Calculated results with some random noise added

Task: estimate the approximate HSE06 result for the C_O-Ge_Si complex in α-quartz SiO2 (remark: C_O–Ge_Si can rearrange into a lower defect).
Answer: transition level above valence band (-1/-2) 5.92 eV

Task: estimate the approximate HSE06 result for P occupying one Si site adjacent to a single Hf atom replacing Si in beta-Si3N4.
Answer: -1/-3 thermodynamic level (from VBM) 4.35 eV

Task: estimate the approximate HSE06 result for the nearest-neighbour configuration of the Sn-on-In substitution and Mo substituting for In in bixbyite In2O3 [Ia-3] (remark: at or just beyond a band edge in HSE06).
Answer: +2/+1 level relative to the VBM 3.06 eV

Q: What does approximate HSE06 give for a complex of a single Si atom replacing Al and an empty Al lattice site at nearest-neighbour separation in α-Al2O3 (remark: Si_Al–v_Al(-4) may not be converged; Si_Al–v_Al can rearrange into a lower defect)?
A: The ε(-2/-4) referenced to the valence band edge is 7.7 eV.

Task: estimate the approximate HSE06 result for the C_N-Mg_B pair in h-BN [P63/mmc] (remark: C_N–Mg_B(-1) has rearranged away from the named sites).
Answer: ε(0/-1) referenced to the valence band edge 2.16 eV

Q: What does approximate HSE06 give for a vacancy left by a missing O atom with Mg on the Sc sublattice as its nearest neighbour in bixbyite Sc2O3 (remark: at or just beyond a band edge in HSE06)?
A: The -1/-2 level, VBM-referenced is 5.66 eV.

Task: estimate the approximate HSE06 result for the Y-on-La substitution as a nearest neighbour of the Hf_La substitutional defect in A-La2O3.
Answer: ε(+1/0) − E_V 4.96 eV

Task: estimate the approximate HSE06 result for a complex of substitutional Sn on the Hf sublattice and a N_i interstitial in monoclinic HfO2 [P21/c].
Answer: E(+2/+1) − E_VBM 1.81 eV

Q: What does approximate HSE06 give for Cd substituting for Ga paired with a vacant P site in zinc-blende GaP?
A: The E(+2/0) − E_VBM is 0.18 eV.

Task: estimate the approximate HSE06 result for substitutional F on the O sublattice in ZrSiO4 [I41/amd] (remark: the host may rearrange around F_O(-1)).
Answer: transition level above valence band (+1/-1) 5.71 eV

Task: estimate the approximate HSE06 result for the Ga_Zr-Si_Zr complex in baddeleyite (ZrO2).
Answer: 0/-1 level relative to the VBM 1.38 eV

Q: What does approximate HSE06 give for Sn on Ga's site next to interstitial F in crystalline InGaZnO4, with Ga and Zn ordered in rows?
A: The transition level above valence band (+1/0) is 0.27 eV.

Task: estimate the approximate DFT-HSE06 result for Ga at the Si position paired with vanadium at the Si position in 4H-silicon carbide.
Answer: ε(-/2-) − E_v 2.92 eV

Q: What does approximate HSE06 give for B at a site normally held by Ga and the C_N substitutional defect side by side in wurtzite GaN (remark: B_Ga–C_N(+3) has rearranged away from the named sites)?
A: The +3/0 level, VBM-referenced is 0.59 eV.

Task: estimate the approximate HSE06 result for a complex of S in place of one As atom and a V_Ga vacancy in CuAu-I ordered InGaAs2 (an ordered alloy) (remark: S_As–v_Ga(0) may not be converged).
Answer: thermodynamic 0/-1 level above the valence band 0.11 eV

Task: estimate the approximate HSE06 result for a complex of Li substituting for Zn and the Zn vacancy in zinc-blende ZnSe (remark: Li_Zn–v_Zn can rearrange into a lower defect).
Answer: -2/-3 charge-state transition energy above the VBM 1.62 eV

Task: estimate the approximate HSE06 result for O on the C site in C [Fd-3m].
Answer: transition level for +2/+1 relative to the VBM 0.38 eV

Q: What does approximate HSE06 give for titanium substituting for hafnium beside nitrogen substituting for oxygen in hafnon (HfSiO4)?
A: The ε(-2/-3) referenced to the valence band edge is 7.12 eV.

Q: What does approximate HSE06 give for an interstitial H atom next to C at an interstitial site in diamond cubic Si [Fd-3m]?
A: The energy of the 0/-1 transition above the valence band top is 1.11 eV.

Task: estimate the approximate HSE06 result for the N_O substitutional defect paired with the Al vacancy at nearest-neighbour distance in rhombohedral LaAlO3 (remark: the host may rearrange around N_O–v_Al(+4)).
Answer: energy of the +4/+2 transition above the valence band top 1.47 eV

Task: estimate the approximate HSE06 result for the Si_Al substitutional defect immediately neighbouring the Zn_Al substitutional defect in wurtzite AlN [P63mc].
Answer: transition level for +1/0 relative to the VBM 0.58 eV

Q: What does approximate HSE06 give for the Ga_Mg-Sc_Mg complex in rock-salt MgO?
A: The transition level above valence band (+2/0) is 4.56 eV.

Q: What does approximate HSE06 give for the nearest-neighbour configuration of N at a site normally held by O and substitutional Hf on the Ga site in beta-Ga2O3?
A: The ε(+2/+1) − E_V is 1.19 eV.

Q: What does approximate HSE06 give for La on Zr's site next to Si on Hf's site in HfZrO4 [Pc] (an ordered alloy) (remark: the host may rearrange around La_Zr–Si_Hf(+1))?
A: The transition level above valence band (+1/0) is 0.73 eV.